Machine-learning estimates, not calculations

Calculations on the O_Hf–Ga_O complex in tetragonal hafnium(IV) silicate (space group I41/amd, tetragonal) with ML-estimated hybrid DFT (HSE06) yield a binding energy (positive if they attract) (Ga_O(-1) + O_Hf(-3) → Ga_O–O_Hf(-4)) of 2.76 eV.

With ML-hybrid DFT (HSE06), we obtain for Ag on Si's site next to Bi on Si's site in 4H-SiC (space group P63mc) a binding energy (positive if they attract) (Ag_Si(0) + Bi_Si(+1) → Ag_Si–Bi_Si(+1)) of 0.08 eV.

Calculations on the V_Ge–F_Ge complex in diamond-cubic germanium (space group Fd-3m, cubic) with ML-estimated hybrid DFT (HSE06) (remark: shallow levels aren't counted) yield a transition level above valence band (+1/0) of 0.06 eV.

Calculations on Fe on Ga's site next to interstitial K in wurtzite GaN (space group P63mc) with ML-predicted hybrid DFT (HSE06) (remark: shallow levels aren't counted) yield a transition level above valence band (+1/0) of 2.07 eV.

With ML-estimated hybrid DFT (HSE06), we obtain for Y on Zr's site next to interstitial Na in HfZrO4 (space group Pc) (an ordered alloy) a binding energy (positive if they attract) (Y_Zr(0) + Na_i(+1) → Y_Zr–Na_i(+1)) of 0.11 eV.

Calculations on the In_Zn–Ge_Zn complex in wurtzite zinc monoxide (space group P63mc, hexagonal) with ML-estimated hybrid DFT (HSE06) yield a binding energy (positive if they attract) (Fermi level at the valence band's top) of -0.9 eV.

With ML-estimated hybrid DFT (HSE06), we obtain for Ba on Ca's site next to Na on Ca's site in CaF2 (space group Fm-3m) a binding energy (positive if they attract) (Ba_Ca(+1) + Na_Ca(0) → Ba_Ca–Na_Ca(+1)) of 0.64 eV.

Calculations on the P_Si–Ag_Si complex in zinc-blende Si0.5Ge0.5 (atomically ordered alloy) with estimated hybrid DFT (HSE06) yield a binding energy (positive if they attract) (between neutral defects) of 1.12 eV.

With ML-estimated hybrid DFT (HSE06), we obtain for C on O's site next to a vacancy of O in Cu2O (space group Pn-3m) a binding energy (positive if they attract) (C_O(0) + v_O(0) → C_O–v_O(0)) of 0.28 eV.

Calculations on Al on As's site next to Na on Al's site in zinc-blende AlAs (space group F-43m) with estimated hybrid DFT (HSE06) yield a binding energy (positive if they attract) (Fermi level at the conduction band's bottom) of -0.97 eV.

With ML-DFT (r2SCAN), we obtain for manganese interstitial migration in monoclinic hafnium(IV) oxide (space group P21/c, monoclinic) (charge state +1) a migration barrier of 2.99 eV.

With surrogate DFT (r2SCAN), we obtain for aluminum interstitial migration in rock-salt magnesium monoxide (space group Fm-3m, cubic) (charge state -1) a migration barrier of 1.31 eV.

Calculations on the Mn_i–S_O complex in monoclinic indium gallium zinc oxide (space group P2/m, monoclinic) (atomically ordered alloy) with surrogate hybrid DFT (HSE06) yield a binding energy (positive if they attract) (S_O(0) + Mn_i(+1) → S_O–Mn_i(+1)) of 0.19 eV.

With ML-predicted hybrid DFT (HSE06), we obtain for Y on Zr's site next to interstitial N in monoclinic ZrO2 (space group P21/c) (remark: shallow levels aren't counted) a transition level above valence band (0/-2) of 2.79 eV.

With ML-estimated hybrid DFT (HSE06), we obtain for the Sn_Si–C_Si complex in beta-trisilicon tetranitride a binding energy (positive if they attract) (Fermi level at the conduction band's bottom) of -0.78 eV.

With estimated hybrid DFT (HSE06), we obtain for As on Al's site next to S on N's site in wurtzite AlN (space group P63mc) a binding energy (positive if they attract) (between neutral defects) of 1.69 eV.